Machine-learning estimates, not calculations

ferroelectric orthorhombic HfO2, single Hf vacancy with substitutional Sn on the Hf site as its nearest neighbour
functional: surrogate HSE06
remark: shallow levels aren't counted
E_C − ε(-2/-4): 4.08 eV

4H-SiC, interstitial lithium beside a vacancy on the silicon site
functional: ML-estimated HSE06
remark: shallow levels aren't counted
transition level below conduction band (+1/0): 2.92 eV

InGaZnO4 (P2/m), nearest-neighbor pair of interstitial N and a B_In substitution, an ordered alloy
functional: ML-predicted HSE06
remark: shallow levels aren't counted
+1/0 transition level relative to the CBM (downward): 1.07 eV